# A fitted model's guesses for materials that may not exist

Calculations on Rh (111)/LiAlO2 (100) with ML-r²SCAN+rVV10 with HSE06 band edges yield a barrier height ΦBn of 2.71 eV.
With ML-r²SCAN+rVV10 with HSE06 band edges, we obtain for In (101)/KCl (001) a barrier height ΦBn of 2.68 eV.
Calculations on RuAl (110)/AlPO4 (10−12) with ML-r²SCAN+rVV10 with HSE06 band edges yield a barrier height ΦBn of 2.86 eV.
Calculations on AgMg (110)/La2SiO5 (−101) with ML-r²SCAN+rVV10 with HSE06 band edges yield a barrier height ΦBn of 2.01 eV.
With ML-r²SCAN+rVV10 with HSE06 band edges, we obtain for Zn (0001)/LaGaO3 (010) a barrier height ΦBn of 2.33 eV.
Calculations on Cu (111)/GaPO4 (01−12) with ML-r²SCAN+rVV10 with HSE06 band edges yield a barrier height ΦBn of 2.51 eV.
With ML-r²SCAN+rVV10 with HSE06 band edges, we obtain for V (110)/LaAlO3 (10−10) a barrier height ΦBn of 1.37 eV.
With ML-r²SCAN+rVV10 with HSE06 band edges, we obtain for Sr (111)/SnO (001) a barrier height ΦBn of -0.56 eV.
With ML-r²SCAN+rVV10 with HSE06 band edges, we obtain for In(101) on SrF2(110) (fluorite structure) a barrier height ΦBn of 3.34 eV.
Calculations on Co (0001)/corundum-type Ga2O3 (01−12) with ML-r²SCAN+rVV10 with HSE06 band edges yield a barrier height ΦBn of 1.41 eV.
Calculations on CuAu (101)/La2SiO5 (100) with ML-r²SCAN+rVV10 with HSE06 band edges yield a barrier height ΦBn of 3.19 eV.
With ML-r²SCAN+rVV10 with HSE06 band edges, we obtain for Ag (001)/Y2Si2O7 (111) a barrier height ΦBn of 2.49 eV.